Approximate values: calculated results with some random noise added.

The binding energy (positive if they attract) (As_Si(-1) + Zr_Si(0) → As_Si–Zr_Si(-1)) that approximate DFT-HSE06 assigns to As(Si)–Zr(Si) in α-quartz silica (remark: the host may rearrange around As_Si–Zr_Si(-1)) is about 1.19 eV.
For H(i)–H(i) in zinc-blende gallium antimonide (F-43m, no. 216) (remark: the host may rearrange around H_i(-1)), the approximate DFT-HSE06 binding energy (positive if they attract) (Fermi level at the conduction band's bottom) is about 1.2 eV.
When C(Si)–S(C) in 4H-silicon carbide (remark: C_Si–S_C can rearrange into a lower defect) is treated with approximate DFT-HSE06, the binding energy (positive if they attract) (Fermi level at the conduction band's bottom) is 2.29 eV.
Density functional theory with approximate PBE0 puts the binding energy (positive if they attract) (H_i(+1) + H_i(+1) → H_i–H_i(+2)) for H(i)–H(i) in hafnium silicate (I41/amd, no. 141) at 0.0 eV.
The approximate DFT-HSE06 data give the binding energy (positive if they attract) (Be_Si(-2) + F_i(+1) → Be_Si–F_i(-1)) for Be(Si)–F(i) in 4H-silicon carbide (remark: Be_Si–F_i can rearrange into a lower defect) as 2.90 eV.
For the binding energy (positive if they attract) (B_Mg(-1) + N_O(-1) → B_Mg–N_O(-2)) of B(Mg)–N(O) in magnesium oxide (Fm-3m, no. 225), approximate DFT-HSE06 yields 1.13 eV.
With approximate DFT-HSE06, the binding energy (positive if they attract) (Sb_Si(+1) + v_Si(-1) → Sb_Si–v_Si(0)) for Sb(Si)–V(Si) in zinc-blende Si0.5Ge0.5 (an ordered alloy) (remark: Sb_Si–v_Si(0) can rearrange into a lower defect; Sb_Si–v_Si can rearrange into a lower defect) is about 0.81 eV.
Property: binding energy (positive if they attract) (Mo_W(0) + P_Se(0) → Mo_W–P_Se(0)); system: Mo on W's site next to P on Se's site in 2H-WSe2 (P63/mmc); approximate DFT-r2SCAN value: -0.3 eV.
Density functional theory with approximate DFT-r2SCAN puts the binding energy (positive if they attract) (S_O(0) + Si_Hf(-2) → S_O–Si_Hf(-2)) for S(O)–Si(Hf) in baddeleyite-type hafnia (remark: some electrons of S_O–Si_Hf(-2) may be the host's own; some electrons of Si_Hf(-2) may be the host's own; a level of S_O–Si_Hf may be missing) at about 1.23 eV.
The table lists the approximate DFT-r2SCAN binding energy (positive if they attract) (Mg_In(-1) + N_O(+2) → Mg_In–N_O(+1)) for Mg(In)–N(O) in bixbyite indium(III) oxide (Ia-3, no. 206) as about 1.3 eV.
Evaluating the binding energy (positive if they attract) (S_O(+2) + Zr_Ga(+1) → S_O–Zr_Ga(+3)) for S(O)–Zr(Ga) in monoclinic gallium(III) oxide with approximate DFT-HSE06 gives -1.25 eV.
The binding energy (positive if they attract) (B_Si(-1) + La_Hf(-1) → B_Si–La_Hf(-2)) for B(Si)–La(Hf) in zircon-type hafnium silicate, according to approximate DFT-r2SCAN, is about -0.4 eV.
With approximate DFT-HSE06, the binding energy (positive if they attract) (Fermi level at the conduction band's bottom) for As on Ge's site next to Ga on Ge's site in rutile GeO2 (P42/mnm) is about 0.52 eV.
The approximate DFT-HSE06 result for the binding energy (positive if they attract) (Fermi level at the conduction band's bottom) of Al on Hf's site next to Ca on Hf's site in monoclinic HfO2 (P21/c) is 0.13 eV.
In the approximate DFT-r2SCAN description of C(O)–Ca(Ga) in monoclinic gallium(III) oxide (remark: the host may rearrange around C_O–Ca_Ga(+3); C_O–Ca_Ga(+3) may not be converged), the binding energy (positive if they attract) (C_O(+4) + Ca_Ga(-1) → C_O–Ca_Ga(+3)) is 1.21 eV.
For Al(Ga)–F(O) in monoclinic gallium(III) oxide, the approximate DFT-HSE06 binding energy (positive if they attract) (Al_Ga(0) + F_O(+1) → Al_Ga–F_O(+1)) is about 0.21 eV.
At the approximate DFT-HSE06 level, the binding energy (positive if they attract) (Fermi level at mid-gap) for Pd(Si)–H(i) in diamond cubic silicon (Fd-3m, no. 227) is about 1.6 eV.
The binding energy (positive if they attract) (Hf_Zr(0) + N_O(+4) → Hf_Zr–N_O(+4)) for Hf on Zr's site next to N on O's site in monoclinic ZrO2 (P21/c), according to approximate DFT-HSE06, is about 0.2 eV.
